Estimates from a network trained on simulations for possibly hypothetical materials.

formula, space group, functional, maximum energy harvesting figure of merit [GPa]
MgSiAs₂, "I4̄2d, tetragonal", ML-DFT (r2SCAN), 0.39